Estimates, from a fitted model

ML-estimated band-gap energy [electronvolts]
Cs2Pb3(SbS5)2: 1.89
Cs4MgW2.7Mo0.3O12: 4.30
R3m Sn2SSe: 0.94
Cs3Na3Ca3Ga4F24: 8.81
Na3MoBrO4: 4.46
KIn(GeO3)2 (#15): 4.19
RuS1.91Te0.04: 1.35
CuSbPbS1.78Se1.22: 1.04
FeY(GeO3)3: 2.89
Na0.94Cu0.06S: 2.10
Tb0.08Gd4.92AgS8: 2.28
Rb2Pd15Se3S13: 0.95
BaCu2Ge0.88Sn0.12Se4: 1.83
Yb0.57Er0.43VO4: 3.61
Dy3Se2BrO11: 4.49
Cd4As2Cl3: 1.91
NaCuInO3: 1.92
Rh0.67S1.6O0.4: 1.28
LiBi3EuO6: 1.83
Tb2SiBr2: 0.50
Sr2MgO2Br2: 5.23
CsCu(PSe4)2: 1.61
TbCu0.75Ag2.25Te3: 0.54
Ba0.09Cd0.91Se: 1.84
C6Cl5.2Br0.8: 3.60
GaAs0.53P0.47: 1.98
KSmCdSe3: 2.43
BaFe0.85Mn0.15O2.62: 1.77
GeSe0.1S0.9: 1.55
Ba4Sb3Se8Br: 1.47
PrIn2.76Sb0.24S6: 1.47
MoSO5 (#54): 2.76